Learned estimates of DFT results for known or invented materials.

[ML-r2SCAN+rVV10] C14H20O3S (P4/nmm, No. 129): bulk modulus = 12.0 GPa
[ML-RPBE] Bi2HgTe4 (P3, No. 143), (10-11) surface plane: adsorption energy of CO by RPBE = -0.06 eV
[ML-r²SCAN] Ba4Cu3Po2AsAu2O16 (P-1, No. 2): mean electron mass = 2.33 electron masses
[ML-HSE06 on a learned potential's paths] ScCrO4 (P-1, No. 2), vacancy-mediated scandium self-diffusion, ion charge: 2, path: the easiest: migration barrier = 1.82 eV
[ML-HSE06 + spin-orbit coupling] In0.1875Ga0.8125Sb/Al0.875Ga0.125As0.6875Sb0.3125 on Ge(110) (remark: this method failed a lab check): hole barrier from the first layer into the second = 1.19 eV
[ML-HSE06] AgNdCuWO6 (P21/m) (remark: 4f levels left out): estimated band gap = 3.04 eV
[ML-r²SCAN] CeFe4Si10AgPd8 (I4/mmm, No. 139): estimated band gap = 0.00 eV
[ML-r2SCAN+rVV10] cadmium(0001)/BaO-terminated barium zirconate (001) interface (remark: this method failed a lab check): work of separation = 0.60 J/m²
[ML-r²SCAN] UIr2Ge2 (I4/mmm, No. 139), (103) surface plane: adsorption energy of Cl by r2SCAN = -1.77 eV
[ML-r2SCAN+rVV10] BaAg2Pa2Te7 (R3c, No. 161): hole mass = 0.73 m_e
[ML-r2SCAN with HSE06 band edges] InHg3SbS5 (Cmc21), Sn on Sb's site, in the growth that favours it most (remark: further charges may be stable): formation energy with Fermi level in mid gap = 0.38 eV
[ML-HSE06] Cs6Ca2CdBr2Cl10 (P-1): estimated band gap = 5.40 eV
[ML-r2SCAN with HSE06 band edges] SrWO4 (I41/a), Cl on O's site (remark: further charges may be stable): transition level above valence band (0/-1) = 5.30 eV
[ML-r²SCAN] Ca2InAlS5 (Cmc2_1, No. 36): hole mass = 1.83 m_e
[ML-HSE06] Li2Ni5O6 (R-3m): electronic permittivity = 4.45
[ML-r2SCAN+rVV10 with HSE06 band edges] Fm-3m Al(100) on Fdd2 Ba3P4(010) (remark: this method failed a lab check): electron barrier = 0.48 eV
[ML-r²SCAN] Ca2TlSbO6 (R3, No. 146): shear modulus = 52 GPa
[ML-r2SCAN+rVV10] Mg3AuO (Pm-3m), (210) surface: surface energy = 1.28 J/m²
[ML-r²SCAN] Co2CuSn2 (Pnma): bulk modulus = 113 GPa
[ML-r²SCAN] Th3RuTe2 (Cmcm, No. 63), neutral Vac_Th center, Th-rich: defect formation energy = 2.08 eV
[ML-r2SCAN with HSE06 band edges] LiLuTi2O6 (Pmc2_1, No. 26), Vac_O center (remark: further charges may be stable): transition level above valence band (+1/0) = 4.23 eV
[ML-r²SCAN] Ti2Zr5Ru6 (R-3m, No. 166), neutral Vac_Zr center, Zr-rich: defect formation energy = 3.18 eV
[ML-r²SCAN] CoSc2O4 (Fd-3m, No. 227), neutral Vac_O center, O-rich: defect formation energy = 6.29 eV
[ML-r²SCAN] C17H19NO2S (Cc): energy of formation = -0.12 eV per atom